Estimates, from a fitted model

Columns: ML-estimated bulk modulus [GPa]; ML-estimated average volume per atom [Å³]; ML-estimated Debye temperature [kelvin]; ML-estimated thermal conductivity [W/(m K)]; ML-estimated modulus of rigidity [GPa]
FeLi<sub>2</sub>SO<sub>5</sub>: 62, 10.79, 486, 2.7, 33
Cd2Cu3P4O15: 80, 11.57, 434, 3.1, 41
Cr2SnO4: 130, 11.92, 409, 3.6, 59
Ho2IrIn8: 73, 23.0, 213, 35, 35
V2O: 220, 10.82, 583, 24, 100
Li2C3: 53, 10.09, 605, 12, 34
SrAs3: 41, 25.1, 233, 1.2, 24
Hf<sub>3</sub>SiC<sub>2</sub>: 200, 14.26, 461, 29, 130
Hf<sub>0.5</sub>Zr<sub>0.5</sub>S<sub>0.8</sub>: 120, 18.88, 326, 12, 64
HfH: 130, 12.17, 316, 32, 62
CeIn<sub>5</sub>Ru: 80, 23.1, 227, 26, 43
NiGa<sub>2</sub>Br<sub>8</sub> [C2/c]: 13, 30.2, 141, 0.9, 7.4
KMg<sub>2</sub>CaF<sub>7</sub>: 69, 13.09, 489, 2.6, 37
Dy<sub>2</sub>Bi<sub>3</sub>I<sub>5</sub>S<sub>5</sub>: 26, 30.6, 150, 0.52, 14
Ru$_4$PrSi$_{12}$: 170, 14.85, 543, 6.1, 100
EuZnO<sub>3</sub>: 160, 11.98, 395, 4.8, 59
Na<sub>2</sub>B<sub>3</sub>NbO<sub>8</sub>: 47, 11.63, 454, 2.2, 30
Pr15NdO24: 130, 16.16, 355, 2.1, 50
BaAg<sub>2</sub>AsZn: 55, 22.9, 227, 3.7, 29
Al<sub>2</sub>Si<sub>0.935</sub>O<sub>3.9</sub>F<sub>2.1</sub>H<sub>0.408</sub>: 140, 9.46, 787, 7.4, 100
KCaF<sub>3</sub>: 50, 16.75, 419, 4.4, 28
SmAl0.92P0.08Co: 80, 18.81, 297, 4.5, 38
Ca<sub>3</sub>LiC [P6<sub>3</sub>/mmc]: 29, 28.3, 310, 8, 14
Mg3Sb0.995As0.7462Bi0.2488Te0.01: 47, 24.6, 244, 1.3, 19
Au<sub>2</sub>C<sub>2</sub> [Immm]: 80, 15.72, 202, 20, 33
Y2CoSn8: 68, 24.2, 231, 15, 33
Fe2Pb3: 64, 20.9, 177, 5.4, 27
HfBr3 [Pmmn]: 16, 30.9, 129, 5.6, 9
SmIrIn5: 80, 22.9, 241, 44, 43
TbMn2Si: 90, 17.41, 377, 4.0, 60
MgNi3: 130, 12.44, 396, 36, 58
ZnAg<sub>0.965</sub>Ni<sub>0.005</sub>P<sub>0.198</sub>As<sub>0.792</sub>: 78, 18.39, 233, 0.9, 31